Formula, Functional, Remark, Electron barrier from the first layer into the second [eV]
Al0.6875Ga0.3125As/In0.0625Ga0.9375As on GaP0.9375Sb0.0625(001), ML-HSE06 with spin–orbit coupling, this method failed a lab check, 0.09